| compound | symmetry | functional | single-crystal elastic constant C44 [GPa] |
|---|---|---|---|
| Cu2 Sc7 Te2 | Imm2 | ML-DFT (r2SCAN) | 39.4 |
| Ag9 Fe4 Ge1 O14 S4 Sr6 | P1 | ML-DFT (r2SCAN) | 25.0 |
| SrMgSF2 | P4mm | ML-DFT (r2SCAN) | 25.3 |
| Pt2 V1 Zn1 | Pmmn | ML-DFT (r2SCAN) | 77.8 |
| C2 Sc3 Y9 | P-3m1 | ML-DFT (r2SCAN) | 26.9 |
| Co1 Cs2 S2 | Ibam | ML-r2SCAN+rVV10 | 7.1 |
| Au1 Ge3 La6 Ru5 Sm3 | I-42d | ML-DFT (r2SCAN) | 22.8 |
| Ba2 O3 Ti1 | Immm | ML-DFT (r2SCAN) | 38.3 |
| Au3GeF9 | C2/c | ML-DFT (r2SCAN) | 12.0 |
| Co1 Pt6 Rh1 | Cmmm | ML-DFT (r2SCAN) | 114.1 |
| HoScS3 | Pnma | ML-DFT (r2SCAN) | 39.9 |
| Ca1 I4 O6 Rb9 Rh1 Se3 | Cm | ML-r2SCAN+rVV10 | 10.0 |
| Ba4 Ga1 Ge3 | Pmm2 | ML-DFT (r2SCAN) | 16.0 |
| RhMn4S8 | C2/m | ML-DFT (r2SCAN) | 41.8 |
| Cu1 Ge1 K2 S4 | I-4 | ML-DFT (r2SCAN) | 13.6 |
| Rh1 Sr2 | P-3m1 | ML-r2SCAN+rVV10 | 8.4 |